## Gd4SrRb2As2O12 (space group P-1, #2)
ML-r²SCAN results
static dielectric constant: 13.8